Estimated by a model fitted to DFT

{"compound": "litharge-type SnO", "system": "Fe substituting for Sn paired with a Cr atom at an interstitial site", "method": "ML-predicted HSE06", "complex binding energy for total charge +2 [eV]": 0.51}
{"compound": "periclase (MgO)", "system": "Zr substituting for Mg and Ti occupying one Mg site on neighbouring sites", "method": "estimated HSE06", "binding energy at E_F = the conduction band's bottom [eV]": 0.56}
{"compound": "monoclinic ZrO2", "space_group": "P21/c", "system": "first-neighbour pair formed by substitutional W on the Zr site and the Hf-on-Zr substitution", "method": "ML-estimated HSE06", "pair binding energy (Hf_Zr(0) + W_Zr(0) → Hf_Zr–W_Zr(0)) [eV]": 0.02}
{"compound": "α-quartz SiO2", "system": "Ca_Si-Li_i pair", "method": "ML-predicted HSE06", "binding energy (positive if they attract) (Ca_Si(+1) + Li_i(+1) → Ca_Si–Li_i(+2)) [eV]": 0.2}
{"compound": "beta-Ga2O3", "space_group": "C2/m", "system": "Na substituting for Ga adjacent to one Hf atom in place of a host Ga atom", "method": "estimated HSE06", "binding energy of the +2 complex [eV]": -0.05}
{"compound": "ferroelectric orthorhombic HfO2", "system": "nearest-neighbor pair of a S atom occupying an O site and B on the Hf site", "method": "ML-estimated HSE06", "pair binding energy at total charge +7 [eV]": 4.92}
{"compound": "zinc-blende SiGe", "space_group": "F-43m", "system": "Cr interstitial with P substituting for Si as its nearest neighbour, an ordered alloy", "method": "ML-estimated HSE06", "binding energy (positive if they attract) (P_Si(+1) + Cr_i(+1) → P_Si–Cr_i(+2)) [eV]": -0.23}
{"compound": "3C-SiC", "space_group": "F-43m", "system": "single Ge atom replacing Si as a nearest neighbour of Bi occupying one C site", "method": "ML-estimated HSE06", "binding energy (positive if they attract) (Bi_C(+2) + Ge_Si(0) → Bi_C–Ge_Si(+2)) [eV]": -0.07}
{"compound": "Hf0.5Zr0.5O2 in hafnia's polar orthorhombic form, with Hf and Zr in alternate (001) planes", "system": "Mg on Zr's site next to interstitial F", "method": "ML-estimated HSE06", "fixed-charge binding energy (q = -3) [eV]": 0.08}
{"compound": "bixbyite Y2O3", "system": "Ge on Y's site next to Zn on Y's site", "method": "estimated HSE06", "binding energy (positive if they attract) (Ge_Y(+1) + Zn_Y(+1) → Ge_Y–Zn_Y(+2)) [eV]": 0.65}
{"compound": "α-Al2O3", "system": "Fe_Al substitutional defect paired with substitutional Zn on the Al site at nearest-neighbour distance", "method": "ML-predicted HSE06", "complex binding energy, Fe_Al(0) + Zn_Al(-1) → Fe_Al–Zn_Al(-1) [eV]": 0.13}
{"compound": "diamond cubic Si", "space_group": "Fd-3m", "system": "complex of the Co_i defect and an interstitial Cr atom at nearest-neighbour separation", "method": "ML-estimated HSE06", "binding energy (positive if they attract) (Co_i(0) + Cr_i(0) → Co_i–Cr_i(0)) [eV]": 0.58}
{"compound": "tetragonal rutile SnO2", "system": "complex of indium at a tin site and phosphorus replacing an oxygen atom", "method": "ML-estimated HSE06", "energy lowering upon pairing, In_Sn(-1) + P_O(+5) → In_Sn–P_O(+4) [eV]": 2.8}
{"compound": "2H-WS2", "space_group": "P63/mmc", "system": "Cl on S's site next to F on S's site", "method": "surrogate HSE06", "binding energy (positive if they attract) (Cl_S(0) + F_S(0) → Cl_S–F_S(0)) [eV]": 0.68}
{"compound": "anatase TiO2", "space_group": "I41/amd", "system": "Hf_Ti-Re_Ti complex", "method": "surrogate HSE06", "charge-conserving binding energy for Hf_Ti(0) + Re_Ti(0) → Hf_Ti–Re_Ti(0) [eV]": 0.01}
{"compound": "BN", "space_group": "F-43m", "system": "complex of an In atom occupying a B site and Y in place of one B atom", "method": "estimated HSE06", "binding energy (positive if they attract) (between neutral defects) [eV]": -0.1}
{"compound": "wurtzite AlN", "space_group": "P63mc", "system": "nearest-neighbor pair of Ti on the Al site and an Ag atom occupying an Al site", "method": "estimated HSE06", "pair binding energy at total charge -2 [eV]": 0.26}
{"compound": "wurtzite GaN", "system": "nearest-neighbor pair of tungsten replacing a gallium atom and arsenic replacing a nitrogen atom", "method": "estimated HSE06", "charge-conserving binding energy for As_N(0) + W_Ga(+2) → As_N–W_Ga(+2) [eV]": 0.43}
{"compound": "InGaZnO4", "space_group": "P2/m", "system": "complex of Ge occupying one In site and Na on the Zn sublattice at nearest-neighbour separation, an ordered alloy", "method": "estimated HSE06", "binding energy with the Fermi level at the valence band's top [eV]": 0.18}
{"compound": "zinc-blende GaAs", "system": "Mn replacing a Ga atom beside substitutional Be on the Ga sublattice", "method": "estimated HSE06", "binding energy of the -2 complex [eV]": -0.27}
{"compound": "rhombohedral perovskite LaAlO3", "system": "one H atom in an interstitial position immediately neighbouring an extra Na atom between lattice sites", "method": "estimated HSE06", "equilibrium binding energy at mid-gap [eV]": 0.03}
{"compound": "tetragonal SrTiO3", "system": "F at a site normally held by O and As on the O sublattice side by side", "method": "ML-estimated HSE06", "binding energy of the complex formed via As_O(+7) + F_O(+1) → As_O–F_O(+8) [eV]": -0.26}
{"compound": "cubic Sc2O3", "space_group": "Ia-3", "system": "In on Sc's site next to interstitial vanadium (V, which isn't a vacancy)", "method": "ML-predicted HSE", "binding energy Eb for neutral pair from neutral constituents (positive if bound) [eV]": 0.4}
{"compound": "diamond (C)", "system": "defect pair of a substitutional S atom and an interstitial vanadium atom", "method": "ML-estimated hybrid DFT (HSE06)", "pair binding energy (positive = bound) for neutral pair from neutral constituents [eV]": 3.15}